ML-r2SCAN+rVV10 shifted to the HSE06 gap gives Cs2K2OAt2 in I4/mmm an estimated energy difference ΔE (absorption onset minus band gap) of 0.16 eV.